crystal & symmetry & functional & shear elastic modulus [GPa] \\
\hline
radium magnesium fluoride (RaMgF4) & Cmcm, No. 63 & ML-r²SCAN+rVV10 & 35 \\
CaNi intermetallic & Pnma, No. 62 & ML-DFT (r2SCAN) & 23 \\